Nb8Rh23Zn (space group P4/mmm) by ML-r2SCAN → shear modulus 144 GPa
Co-Y compound CoY7 (space group Fm-3m, No. 225) by ML-r2SCAN → shear modulus 21.6 GPa
Mg4AuAl (space group I422) by ML-r2SCAN → shear modulus 20.2 GPa
In3CuP2S2 (space group Fmm2, No. 42) by ML-r2SCAN+rVV10 → shear modulus 28.8 GPa
Y-Tl compound Y3Tl (space group Pm-3m, No. 221) by ML-r2SCAN → shear modulus 32.7 GPa
yttrium indium selenide (YInSe2) (space group R-3m, No. 166) by ML-r2SCAN+rVV10 → shear modulus 25.1 GPa
Zr3RuRhPtIn3 (space group P-6) by ML-LDA → shear modulus 58 GPa
dirubidium sulfide (Rb2S) (space group Amm2, No. 38) by ML-r2SCAN+rVV10 → shear modulus 7.6 GPa
magnesium selenide (MgSe2) (space group Pa-3, No. 205) by ML-r2SCAN → shear modulus 33.4 GPa
barium praseodymium tantalum antimonide (BaPrTa8Sb24) (space group Im-3, No. 204) by ML-r2SCAN → shear modulus 47.9 GPa
Mg4CuAu2 (space group R-3m) by ML-r2SCAN → shear modulus 30.9 GPa
Sc-Ag-Zn compound Sc2AgZn2 (space group P4/mbm, No. 127) by ML-r2SCAN → shear modulus 40.2 GPa
Ti3Zr2ScGeTe2 (space group Amm2, No. 38) by ML-r2SCAN+rVV10 → shear modulus 63 GPa
Y-La-Pt compound YLa4Pt (space group C2/c, No. 15) by ML-r2SCAN → shear modulus 15.3 GPa
MoO2Ag2 (space group Pm, No. 6) by ML-r2SCAN+rVV10 → shear modulus 41.0 GPa
hafnium rhodium oxide (Hf8Rh2O) (space group C2/m, No. 12) by ML-r2SCAN → shear modulus 62 GPa
Co5CuGa4 (space group P4/mmm) by ML-r2SCAN → shear modulus 89 GPa
InZnSF2 (space group P4/mmm, No. 123) by ML-r2SCAN → shear modulus 28.6 GPa
Mn-Rh compound Mn24Rh5 (space group I-43m, No. 217) by ML-r2SCAN → shear modulus 54 GPa
lutetium iron tantalum oxide (LuFe6Ta7O22) (space group C2, No. 5) by ML-r2SCAN → shear modulus 61 GPa
manganese vanadium nitride (MnVN) (space group P4/nmm, No. 129) by ML-PBEsol → shear modulus 149 GPa
HgZnSe2 (space group Pmn21) by ML-r2SCAN → shear modulus 20.0 GPa
potassium lithium strontium sulfide (KLiSrS2) (space group P3m1, No. 156) by ML-r2SCAN+rVV10 → shear modulus 23.8 GPa
zirconium tantalum nitride (Zr7TaN8) (space group Fm-3m, No. 225) by ML-r2SCAN → shear modulus 161 GPa
potassium indium sulfide (KInS2) (space group P-31c, No. 163) by ML-PBEsol → shear modulus 24.8 GPa
Sr2SiS8O28 (space group P21/c) by ML-r2SCAN → shear modulus 16.9 GPa
Y3BiS6 (space group R-3) by ML-r2SCAN+rVV10 → shear modulus 24.0 GPa
LiIn2Al3S8 (space group Imm2) by ML-r2SCAN+rVV10 → shear modulus 34.8 GPa
Co-Pd-Cu compound CoPdCu2 (space group R3m, No. 160) by ML-r2SCAN → shear modulus 62 GPa
Zr5Ge3Si (space group P312, No. 149) by ML-r2SCAN → shear modulus 88 GPa
Ba3Nb5InAg2 (space group R3m) by ML-r2SCAN → shear modulus 15.2 GPa
ytterbium phosphide (YbP2) (space group Cmcm, No. 63) by ML-r2SCAN+rVV10 → shear modulus 48.0 GPa